Compound & Theory & Schottky barrier to the conduction band [eV] \\
\hline
Os (0001)/CaTiO$_3$ (100) stack & ML-r2SCAN+rVV10 with HSE06 band edges & 0.33 \\
CuAu(101) on NaF(110) (rock salt structure) & ML-r2SCAN+rVV10 with HSE06 band edges & 3.90 \\
CuPd(110) on MgGa2O4(001) (spinel structure) & ML-r2SCAN+rVV10 with HSE06 band edges & 1.87 \\
Ni (001)/BaWO$_4$ (101) stack & ML-r2SCAN+rVV10 with HSE06 band edges & 2.21 \\
CuAu (101)/BaO-ended BaZrO$_3$ (001) stack & ML-r2SCAN+rVV10 with HSE06 band edges & 2.30 \\
NiAl (110)/WO$_3$ ($\bar{1}$01) stack & ML-r2SCAN+rVV10 with HSE06 band edges & -0.09 \\
Ga (010)/SnO$_2$ (110) stack & ML-r2SCAN+rVV10 with HSE06 band edges & -0.38 \\
Cu(111) on SrF2(111) (fluorite structure) & ML-r2SCAN+rVV10 with HSE06 band edges & 3.70 \\
Au (111)/SrMoO$_4$ (001) stack & ML-r2SCAN+rVV10 with HSE06 band edges & 1.69 \\
Ni (001)/CdF$_2$ (111) stack & ML-r2SCAN+rVV10 with HSE06 band edges & 0.48 \\
AgMg(110) on MgF2(110) (rutile structure) & ML-r2SCAN+rVV10 with HSE06 band edges & 2.11 \\
Co (0001)/CuAlO$_2$ (01$\bar{1}$2) stack & ML-r2SCAN+rVV10 with HSE06 band edges & 1.79 \\
Mg (0001)/Nb$_2$O$_5$ (100) stack & ML-r2SCAN+rVV10 with HSE06 band edges & 0.29 \\
Sb(0001) on KBr(001) (rock salt structure) & ML-r2SCAN+rVV10 with HSE06 band edges & 3.12 \\
CuAu (101)/WO$_3$ (010) stack & ML-r2SCAN+rVV10 with HSE06 band edges & 0.09 \\
TiN (001)/KMgF$_3$ (110) stack & ML-r2SCAN+rVV10 with HSE06 band edges & 1.99 \\
Pt (001)/Mg$_2$SiO$_4$ (100) stack & ML-r2SCAN+rVV10 with HSE06 band edges & 4.13 \\
Cr(110) on Zr-ended SrZrO3(010) (orthorhombic perovskite structure) & ML-r2SCAN+rVV10 with HSE06 band edges & 1.39 \\
Sb (0001)/LiF (110) stack & ML-r2SCAN+rVV10 with HSE06 band edges & 6.35 \\
W (110)/KTaO$_3$ (110) stack & ML-r2SCAN+rVV10 with HSE06 band edges & -0.30 \\
Cu (001)/corundum-structured Ga$_2$O$_3$ (11$\bar{2}$0) stack & ML-r2SCAN+rVV10 with HSE06 band edges & 0.77 \\
CuPd(110) on BaF2(110) (fluorite structure) & ML-r2SCAN+rVV10 with HSE06 band edges & 4.18 \\
Ni(111) on BaF2(111) (fluorite structure) & ML-r2SCAN+rVV10 with HSE06 band edges & 3.40 \\
Sb (0001)/NaTaO$_3$ (010) stack & ML-r2SCAN+rVV10 with HSE06 band edges & 1.43 \\